{"compound": "Pd3Sn deposited on aluminum nitride (10-10)", "method": "ML-r2SCAN meta-GGA", "interfacial energy [J m⁻²]": 2.3}
{"compound": "YRhCu", "space_group": "Cmcm, #63", "system": "neutral Rh vacancy defect (VRh), at the Rh-rich extreme", "method": "ML-r2SCAN meta-GGA", "formation energy E_f [eV]": 1.7}
{"compound": "Co3HgTe4", "space_group": "P-1, #2", "method": "ML-r2SCAN+rVV10", "remark": "without LO-TO splitting", "top zone-centre optical mode [cm-1]": 229}
{"compound": "a-W50Zr35Ir15", "method": "ML-r2SCAN meta-GGA", "remark": "a learned potential made the glass", "energy of formation from the elements [eV/atom]": 0.0}